Approximate values from a learned model for real and hypothetical materials:

ML-r2SCAN meta-GGA gives amorphous Hf45Y40W15 oxide (remark: a learned potential made the glass) a total dielectric constant (electronic + ionic) of 18.4.
ML-r2SCAN meta-GGA predicts that amorphous Ge66Al34 oxide (remark: a learned potential made the glass) has a total dielectric constant (electronic + ionic) of 7.10.
ML-r2SCAN meta-GGA gives a-Si35Al3O36.5N25.4 (remark: a learned potential made the glass) a total dielectric constant (electronic + ionic) of 6.00.
ML-r2SCAN meta-GGA predicts that a-S-Si-Ag (28 at.% Si and 27 at.% Ag, balance S) (remark: a learned potential made the glass) has a total dielectric constant (electronic + ionic) of 11.7.
ML-r2SCAN meta-GGA predicts that a-Al22.5Si15.5B2.9O39N20.1 (remark: a learned potential made the glass) has a total dielectric constant (electronic + ionic) of 7.7.
ML-r2SCAN meta-GGA predicts that amorphous Ga70La30 oxide (remark: a learned potential made the glass) has a total dielectric constant (electronic + ionic) of 15.4.
ML-r2SCAN meta-GGA gives amorphous zinc yttrium titanium oxide (Zn0.62Y0.32Ti0.06O1.22) (remark: a learned potential made the glass) a total dielectric constant (electronic + ionic) of 16.1.
ML-r2SCAN meta-GGA gives amorphous Ge93Ti7 oxide (remark: a learned potential made the glass) a total dielectric constant (electronic + ionic) of 5.92.
ML-r2SCAN meta-GGA gives amorphous germanium tungsten oxide (Ge0.75W0.25O2.25) (remark: a learned potential made the glass) a total dielectric constant (electronic + ionic) of 6.61.
ML-r2SCAN meta-GGA predicts that amorphous Si69Al15Zr13B3 oxynitride with 45% N (remark: a learned potential made the glass) has a total dielectric constant (electronic + ionic) of 8.4.
ML-r2SCAN meta-GGA gives amorphous Ca35Si34Al31 oxide (remark: a learned potential made the glass) a total dielectric constant (electronic + ionic) of 8.3.
ML-r2SCAN meta-GGA gives amorphous Pb57As30Al13 oxide (remark: a learned potential made the glass) a total dielectric constant (electronic + ionic) of 15.7.
ML-r2SCAN meta-GGA predicts that a-Te34.4Si1.9Zr1.9O32.8N29.1 (remark: a learned potential made the glass) has a total dielectric constant (electronic + ionic) of 21.7.
ML-r2SCAN meta-GGA predicts that a-Hf-La-Si-O (cation ratio Hf:La:Si = 86:9:5) (remark: a learned potential made the glass) has a total dielectric constant (electronic + ionic) of 18.8.
ML-r2SCAN meta-GGA gives amorphous Zn46Ni45Al9 oxide (remark: a learned potential made the glass) a total dielectric constant (electronic + ionic) of 12.2.
ML-r2SCAN meta-GGA gives a-Zr24.3Hf6.1Al4.6Si3O39.1N23 (remark: a learned potential made the glass) a total dielectric constant (electronic + ionic) of 23.5.
ML-r2SCAN meta-GGA predicts that amorphous Si-doped TiO2 (15 cation % Si) (remark: a learned potential made the glass) has a total dielectric constant (electronic + ionic) of 23.2.
ML-r2SCAN meta-GGA gives amorphous aluminum titanium silicon zirconium oxide (Al0.37Ti0.28Si0.18Zr0.17O1.815) (remark: a learned potential made the glass) a total dielectric constant (electronic + ionic) of 13.2.
ML-r2SCAN meta-GGA predicts that amorphous Pb62Bi38 oxide (remark: a learned potential made the glass) has a total dielectric constant (electronic + ionic) of 20.5.
ML-r2SCAN meta-GGA predicts that amorphous zirconium lanthanum scandium oxide (Zr0.68La0.19Sc0.13O1.84) (remark: a learned potential made the glass) has a total dielectric constant (electronic + ionic) of 23.9.
ML-r2SCAN meta-GGA gives a-Ti15Hf14.1Zr12.5O8.8N49.6 (remark: a learned potential made the glass) a total dielectric constant (electronic + ionic) of 30.1.
ML-r2SCAN meta-GGA predicts that amorphous aluminum silicon magnesium oxide (Al0.75Si0.14Mg0.11O1.515) (remark: a learned potential made the glass) has a total dielectric constant (electronic + ionic) of 8.0.
ML-r2SCAN meta-GGA gives a-H-Co-N (42 at.% Co and 14 at.% N, balance H, density 2.651 g/cm³) (remark: a learned potential made the glass) a total dielectric constant (electronic + ionic) of 13.6.
ML-r2SCAN meta-GGA gives a-S-Ta-Y (21 at.% Ta and 20 at.% Y, balance S) (remark: a learned potential made the glass) a total dielectric constant (electronic + ionic) of 18.8.